Estimated by a model fitted to DFT

With estimated r2SCAN+rVV10, we obtain for Fm-3m NaH(100) on Pm-3m Ca3BiN(100) a work of separation (WoS) of 0.48 J m-2.